compound & space group & system & theory & remark & result \\
\hline
Cl2SbP & I-42d & - & ML-r2SCAN+rVV10 and r2SCAN & - & highest transverse thin-film piezoelectric coefficient e$_{31}$,f 0.223 C/m² \\
amorphous ZrO$_{2}$–MgO–GeO$_{2}$ (56 mol% ZrO$_{2}$, 31 mol% MgO, 13 mol% GeO$_{2}$) & - & - & ML-r2SCAN+rVV10 & a learned potential made the glass & average nearest-neighbor bond length 2.070 Å \\
trigonal RbNaBeSe$_{2}$ & #156 & - & ML-r2SCAN & - & r2SCAN E$_{g}$ w/o SOC 2.45 eV \\
tetragonal BaNi$_{2}$P$_{2}$ & #139 & - & ML-r2SCAN & - & Im ε$_{inter}$ at ħω = 2 eV 5.73 \\
orthorhombic NbVNiSc & #47 & - & ML-r2SCAN & - & Fermi-surface rms average of v$_{F}$ 2.82 ×10⁵ m/s \\
La2AgTePt3 & P21/m & - & ML-r2SCAN & - & ε$_{1}$ at 633 nm 5.6 \\
orthorhombic Na$_{2}$PdO$_{2}$ & #71 & temperature: 300 K & ML-r2SCAN & - & specific-heat-weighted anharmonic phonon linewidth in percent of frequency 1.52 \\
hexagonal Ti$_{8}$Sn$_{45}$Ge$_{12}$O$_{15}$ & #194 & neutral missing germanium atom (v$_\text{Ge}$), Ge-rich conditions & ML-r2SCAN & - & unrelaxed defect formation energy 1.33 eV \\